A fitted model's guesses for possibly hypothetical materials

ML-r²SCAN gives a stack with a mixed oxide of beryllium (50%) and germanium (50%) between amorphous SiO₂ and amorphous HfO₂ (remark: a learned potential made the glass; this method failed a lab check; the HfO2 is largely crystalline) a threshold shift of 0.089 V.
ML-r2SCAN+rVV10 with HSE06 band edges gives orthorhombic Ca₃GeO(121) covered by cubic Nb₃Te(110) (remark: this method failed a lab check) an electron barrier of 0.58 eV.
ML-r²SCAN gives CuScS₂ in P2/m an energy of formation of -1.47 eV per atom.
ML-r²SCAN predicts that glassy (Al₂O₃)₀.₄₈₁(La₂O₃)₀.₄₄₂(SiO₂)₀.₀₇₇ (remark: a learned potential made the glass) has a static dielectric constant of 16.0.